Estimates, from a fitted model

Each compound, then its ML-estimated formation enthalpy [eV/atom]
RbFe(SO4)2, -1.77
CdHCl3 [P63/mmc, hexagonal], -1.12
CsSm2H7, -0.55
In2Fe, 0.03
Ga2Ti4O11, -2.96
BiCaClS2, -1.45
V3B, -0.49
Ag0.92Fe1.7595As0.3105S4, -0.42
LaO, -3.13
Ba3N2, -0.67
Hf6TmGe6, -0.79
Tl2Ga3Br11, -1.02
Gd3Si2Br3O7, -3.22
Cd3Gd [Fm-3m, cubic], -0.33
AgAlSe1.98O0.02 [I-42d, tetragonal], -0.73
SrCe0.9Y0.1O2.975, -3.53
Ag2S3, -0.08
Cu3S2ICl, -0.37
LuTeBr, -1.72
Nb2Be, -0.09
Ca4MgAg, -0.17
BiS0.86Te0.14I, -0.38
OCl6, -0.21
Ba2SnTe4 [Pbam, orthorhombic], -1.25
Si6Cl4O2, -1.10
PbAg2Se2, -0.28
Zn13Cu, -0.06
Cd6Nb, 0.02
Lu4Al23Ni6, -0.50
DyAgI4, -1.16
Eu8Cr2O15, -3.27
RhAu, 0.12